Machine-learning estimates, not calculations

cubic RuAl(111) deposited on cubic ThN(111) was studied in ML-r2SCAN+rVV10, where its W_sep equals 4.82 J/m^2.
fcc Co(110) deposited on orthorhombic RuB2(110) was studied in ML-r2SCAN+rVV10, where its W_sep equals 3.89 J/m^2.
Within ML-r2SCAN+rVV10, cubic SrSe(100) deposited on cubic RbCl(110) is found to have a W_sep of 0.34 J/m^2.
Within ML-r2SCAN+rVV10, hexagonal LaGa2(10-11) deposited on orthorhombic Cu2CdGeS4(010) (remark: this method failed a lab check: work of separation) is found to have a W_sep of 1.21 J/m^2.
Within ML-r2SCAN+rVV10, α-Pt2Si(112) deposited on hexagonal Li3P(10-10) (remark: this method failed a lab check: work of separation) is found to have a W_sep of 1.76 J/m^2.
Within ML-r2SCAN+rVV10, Pm-3n Mo3Ga(110) on Fd-3m Lu2Ti2O7(110) (remark: this method failed a lab check: work of separation) is found to have a W_sep of 1.71 J/m^2.
Within ML-r2SCAN+rVV10, Fm-3m Ag(100) on Cmcm NbB(010) is found to have a W_sep of 2.81 J/m^2.
orthorhombic Cu2GeTe3(101) deposited on α-GaGeTe(0001) was studied in ML-r2SCAN+rVV10 (remark: this method failed a lab check: work of separation), where its W_sep equals 0.32 J/m^2.
the K(110)/Ta2Si(112) (CuAl2 type) interface was studied in ML-r2SCAN+rVV10 (remark: this method has passed no lab check, and failed one on pairs that react), where its W_sep equals 1.1 J/m^2.
Within ML-r2SCAN+rVV10, C15 LuIr2(111) deposited on hexagonal Ti(10-11) is found to have a W_sep of 5.93 J/m^2.
fcc Au(111) deposited on tetragonal BaTe3(001) was studied in ML-r2SCAN+rVV10 (remark: this method failed a lab check: work of separation), where its W_sep equals 0.92 J/m^2.
Within ML-r2SCAN+rVV10, tetragonal Cu2HgGeS4(103) deposited on stannite Ag2ZnSnS4(103) is found to have a W_sep of 0.96 J/m^2.
Within ML-r2SCAN+rVV10, R-3m MoB2(01-12) on R-3m SrCN2(01-12) (remark: this method failed a lab check: work of separation) is found to have a W_sep of 1.17 J/m^2.
Within ML-r2SCAN+rVV10, hexagonal Ti5Si3(0001) deposited on cubic TiW(111) [bcc (111)] is found to have a W_sep of 5.02 J/m^2.
cubic Ba3SnO(110) deposited on fcc Al(100) was studied in ML-r2SCAN+rVV10, where its W_sep equals 0.91 J/m^2.
fcc Pt(100) deposited on rhombohedral MgB9N(10-11) was studied in ML-r2SCAN+rVV10 (remark: this method failed a lab check: work of separation), where its W_sep equals 4.56 J/m^2.
P-3m1 HfTe2(0001) on R-3m ScAlCO(01-12) was studied in ML-r2SCAN+rVV10 (remark: this method failed a lab check: work of separation), where its W_sep equals 0.51 J/m^2.
orthorhombic Ta3S2(010) deposited on hexagonal YGa2(11-20) was studied in ML-r2SCAN+rVV10, where its W_sep equals 1.09 J/m^2.
cubic NbO(100) deposited on cubic PbTiO3(100) was studied in ML-r2SCAN+rVV10 (remark: this method failed a lab check: work of separation), where its W_sep equals 3.01 J/m^2.
Within ML-r2SCAN+rVV10, fcc Rh(100) deposited on cubic ZrC(100) is found to have a W_sep of 3.56 J/m^2.
B2 TiRe(100) deposited on delafossite PtCoO2(0001) was studied in ML-r2SCAN+rVV10, where its W_sep equals 6.4 J/m^2.
tetragonal Ti3Ge(110) deposited on tetragonal K2PdCl4(100) was studied in ML-r2SCAN+rVV10 (remark: this method failed a lab check: work of separation), where its W_sep equals 1.31 J/m^2.
Within ML-r2SCAN+rVV10, Cmcm Nb2B3(010) on P4/mmm Sr2Nb5O9(001) is found to have a W_sep of 2.14 J/m^2.
Fddd TiGe2(111) on I41/amd CaCrO4(101) was studied in ML-r2SCAN+rVV10 (remark: this method failed a lab check: work of separation), where its W_sep equals 0.55 J/m^2.
monoclinic HgCdO2(100) deposited on orthorhombic Pb3O4(100) was studied in ML-r2SCAN+rVV10, where its W_sep equals 0.76 J/m^2.
Im-3m Mo(110) on Cmcm Sr2Ta2O7(010) was studied in ML-r2SCAN+rVV10 (remark: this method failed a lab check: work of separation), where its W_sep equals 1.14 J/m^2.
Within ML-r2SCAN+rVV10, cubic InAs(100) deposited on rock-salt NiO(100) is found to have a W_sep of 1.04 J/m^2.
tetragonal NbAs(001) deposited on L12 NbRh3(110) was studied in ML-r2SCAN+rVV10, where its W_sep equals 4.75 J/m^2.
hexagonal CdS(11-20) deposited on tetragonal PtS(001) was studied in ML-r2SCAN+rVV10, where its W_sep equals 0.92 J/m^2.
Within ML-r2SCAN+rVV10, P6/mmm BaAg5(0001) on Pm-3m SrMg(100) is found to have a W_sep of 1.84 J/m^2.
Within ML-r2SCAN+rVV10, cubic Mo3Ga(110) deposited on Heusler Co2FeSi(110) is found to have a W_sep of 5.54 J/m^2.
Within ML-r2SCAN+rVV10, c-BN(111)A deposited on rhombohedral CaCO3(0001) is found to have a W_sep of 1.64 J/m^2.